ML-HSE predicts that O4TeZn(0 0 1) (P21/c) (from the bulk band edges) has an ionization energy of 8.42 eV.

ML-r²SCAN+U predicts that BiO4Pa(1 0 0) (C2/m) (from the bulk band edges) has an ionization energy of 5.44 eV.

ML-r²SCAN+rVV10 predicts that CsSe2Tb(10-14) (R-3m) (from the bulk band edges) (remark: 4f levels left out) has an ionization energy of 4.56 eV.

ML-r²SCAN gives Hf2Mg3N6Pd(1 0 -1) (C2/m) (from the bulk band edges) an ionization energy of 4.43 eV.

ML-HSE gives the (010) surface of CsYMnTe3 (Cmcm) (from the bulk band edges) an ionization energy of 3.29 eV.

ML-r²SCAN predicts that N2NiP(1 1 0) (I-42d) (from the bulk band edges) has an ionization energy of 5.53 eV.

ML-HSE predicts that O2Po(1 0 0) (C2/c) (from the bulk band edges) has an ionization energy of 6.02 eV.

ML-HSE predicts that MgTe(1 0 0) (P4/m) (from the bulk band edges) has an ionization energy of 6.39 eV.

ML-r²SCAN predicts that the (112) surface of ScCd2AlSe4 (I-42m) (from the bulk band edges) has an ionization energy of 4.79 eV.

ML-HSE predicts that β-AgGaO2(0 1 0) (from the bulk band edges) has an ionization energy of 7.35 eV.

ML-HSE gives Ni2O3Sr(0 1 1) (Immm) (from the bulk band edges) an ionization energy of 3.34 eV.

ML-r²SCAN gives AlO6PaZr(1 1 0) (P42nm) (from the bulk band edges) an ionization energy of 7.26 eV.

ML-HSE predicts that FK(10-13) (P63/mmc) (from the bulk band edges) has an ionization energy of 7.29 eV.

ML-r²SCAN predicts that the (10-11) surface of K4As2S7 (P-3m1) (from the bulk band edges) has an ionization energy of 5.03 eV.

ML-HSE gives ILaO2Sr(0 1 0) (Cmcm) (from the bulk band edges) an ionization energy of 6.91 eV.

ML-r²SCAN+rVV10 gives AgSScSe(0001) (R-3m) (from the bulk band edges) an ionization energy of 5.15 eV.

ML-HSE predicts that the (100) surface of OCa2C3H (P4/mbm) (from the bulk band edges) has an ionization energy of 2.67 eV.

ML-HSE predicts that O8TiV2Zn(1 0 -1) (P21/m) (from the bulk band edges) has an ionization energy of 9.12 eV.

ML-r²SCAN+U gives the (120) surface of Sr2Pb2CuFeO6 (Pmc21) (from the bulk band edges) an ionization energy of 4.15 eV.

ML-HSE gives AcCeRb2S4(1 1 0) (P422) (from the bulk band edges) an ionization energy of 3.99 eV.

ML-r²SCAN predicts that Mg2N3Nb(1 0 0) (Cmc21) (from the bulk band edges) has an ionization energy of 4.80 eV.

ML-HSE gives Cl3F3NiPd(0001) (R-3) (from the bulk band edges) an ionization energy of 9.52 eV.

ML-r²SCAN+rVV10 gives the (103) surface of FrK3H4 (I4/mmm) (from the bulk band edges) an ionization energy of 3.23 eV.

ML-HSE predicts that the (110) surface of ZnGeSb2 (I-42d) (from the bulk band edges) has an ionization energy of 4.74 eV.